Approximate values from a learned model

With ML-r2SCAN+rVV10, we obtain for orthorhombic Ga1 Li1 Sb1 (#59) an estimated band gap of 0.00 eV. With ML-hybrid DFT (HSE06), we obtain for BiTaO4 (I41/a) an electronic permittivity of 5.12. Calculations on cubic O1 Sc2 Zr6 (#225) with ML-DFT (r2SCAN) yield a bulk modulus of 94 GPa. With ML-DFT (r2SCAN), we obtain for cubic Ag7 Nb1 O6 (#198) a bulk modulus of 74 GPa. Calculations on Va_O[0] in monoclinic Mg1 O6 Pd1 Y2 (#14) (oxygen-rich environment) with ML-DFT (r2SCAN) yield a defect formation energy of 3.15 eV. Calculations on Va_Si in monoclinic C16 Pd1 Si15 (#8) with ML-DD-RSH-CAM (remark: further charges may be stable) yield a transition level above valence band (0/-1) of 1.07 eV. With ML-DFT (r2SCAN), we obtain for monoclinic Hf2 Rh2 Tc1 Ti9 Y4 (20-1) (#5) a work function of 3.20 eV. With ML-r2SCAN+rVV10, we obtain for orthorhombic AlInN2 (010) [wurtzite (10-10)] with an orthorhombic antimony trisulfide (100) overlayer (remark: this method failed a lab check) a work of separation of 0.96 J/m².